Machine-learning estimates, not calculations

Q: What does surrogate HSE give for Lu on Hf's site next to Y on Hf's site in HfZrO4 (space group Pc) (an ordered alloy) (remark: shallow levels aren't counted)?
A: The (0/−2) CTL below the CBM is 4.53 eV.

Task: estimate the surrogate HSE result for the Al–Zn complex (Al_Si–Zn_Si) in beta-Si₃N₄ (remark: shallow levels aren't counted).
Answer: (−1/−2) CTL below the CBM 4.46 eV

Q: What does ML-predicted HSE give for the P–Ti complex (P_C–Ti_C) in 4H-SiC (remark: shallow levels aren't counted)?
A: The (+3/+2) CTL below the CBM is 3.01 eV.

Task: estimate the surrogate HSE result for a pair made of a Si substitutional and vanadium at an interstitial site in diamond-cubic Ge (space group Fd3̄m, no. 227) (remark: shallow levels aren't counted).
Answer: (+2/+1) CTL below the CBM 0.55 eV